Estimated by a model fitted to DFT

Q: What does ML-HSE06 give for a single Ge atom replacing Al as a nearest neighbour of P at a site normally held by Al in theta-Al2O3?
A: The binding energy (positive if they attract) (Ge_Al(+1) + P_Al(0) → Ge_Al–P_Al(+1)) is 0.32 eV.

Q: What does ML-predicted HSE06 give for In on Hf's site next to interstitial Be in monoclinic HfO2 (space group P21/c)?
A: The binding energy of the +2 complex is 0.34 eV.